Estimates for ideal, clean interfaces

1. cubic LaMg2(100)/B2 TiRe(100): estimated r²SCAN+rVV10 ideal work of separation (W_sep) 3.58 J/m^2
2. tetragonal CuAl2(211)/rhombohedral YOF(01-12): estimated r²SCAN+rVV10 (remark: this method failed a lab check: work of separation) ideal work of separation (W_sep) 1.07 J/m^2
3. cubic Pd13Te3(111)/hexagonal ZrNi3(0001): estimated r²SCAN+rVV10 ideal work of separation (W_sep) 3.62 J/m^2
4. hexagonal LiO(11-20)/cubic BP(110): estimated r²SCAN+rVV10 ideal work of separation (W_sep) 1.62 J/m^2
5. cubic YPo(100)/tetragonal CuAl2(101): estimated r²SCAN+rVV10 ideal work of separation (W_sep) 1.4 J/m^2
6. orthorhombic Y4C5(100)/tetragonal CoPt(100): estimated r²SCAN+rVV10 ideal work of separation (W_sep) 2.46 J/m^2
7. hexagonal Ru(10-11)/enargite Cu3AsS4(010): estimated r²SCAN+rVV10 (remark: this method failed a lab check: work of separation) ideal work of separation (W_sep) 3.02 J/m^2
8. tetragonal BaHI(001)/cubic PbSe(100): estimated r²SCAN+rVV10 ideal work of separation (W_sep) 0.21 J/m^2
9. cubic Ag2O(100)/TiO2(100) (P4_2/mnm): estimated r²SCAN+rVV10 ideal work of separation (W_sep) 1.35 J/m^2
10. orthorhombic Pd3S(001)/C15 HfMo2(110): estimated r²SCAN+rVV10 ideal work of separation (W_sep) 4.74 J/m^2
11. hexagonal BeO(10-10)/cubic AlP(110): estimated r²SCAN+rVV10 ideal work of separation (W_sep) 0.43 J/m^2
12. tetragonal MoO2(101)/α-BaCu2S2(001): estimated r²SCAN+rVV10 (remark: this method failed a lab check: work of separation) ideal work of separation (W_sep) 1.09 J/m^2
13. P3121 Te(10-10) on Pnma CaH2(011): estimated r²SCAN+rVV10 ideal work of separation (W_sep) 0.45 J/m^2
14. antiperovskite Ti3InN(110)/cubic YSe(100): estimated r²SCAN+rVV10 ideal work of separation (W_sep) 2.29 J/m^2
15. hexagonal Ti3Se4(10-10)/C15 YNi2(110): estimated r²SCAN+rVV10 ideal work of separation (W_sep) 2.11 J/m^2
16. bcc Nb(110)/zircon-type TaBO4(100): estimated r²SCAN+rVV10 (remark: this method failed a lab check: work of separation) ideal work of separation (W_sep) 2.26 J/m^2